Machine-learning estimates, not calculations

[ML-predicted r²SCAN+rVV10] Cmcm ZrSi2(010) on Cmce CoGe2(110): W_sep = 3.57 J m-2